Estimates, from a fitted model

# ML-estimated bulk modulus K [GPa]; ML-estimated thermal conductivity k [W/(m K)]; ML-estimated energy of formation [eV/atom]; ML-estimated T_m [K]
BaY3I10Cl is 15.6 0.454 -1.8 960
CaTe0.03Se1.97 is 49.1 1.64 -1.5 1300
Zr0.7V2Ir0.3O7 is 59 3.02 -2.5 1500
Al2SnS4 is 30.1 1.41 -1.1 1200
AlSc2F9 is 75 7.1 -4.1 1500
CsSr0.06Ca0.94F3 is 48.5 1.81 -3.8 1300
Zn3Sn2GeAs4P2 is 70 2.90 -0.25 1100
TaAgS is 115 2.05 -0.53 1600